Estimates for ideal, clean interfaces

crystal  theory  remark  separation work [J/m^2]
film of Ag2F(01-11) on ZrS2(0001)  ML-predicted r2SCAN+rVV10  this method failed a lab check: work of separation  0.8
Fd-3m LaRh2(111) on Fm-3m Al(100)  ML-predicted r2SCAN+rVV10  -  2.9
film of Sc5Ge3(0001) on ZnSe(111)A  ML-predicted r2SCAN+rVV10  this method failed a lab check: work of separation  2.2
Pm-3m YZn(111) on Pm-3m TiRu(111)  ML-predicted r2SCAN+rVV10  -  3.8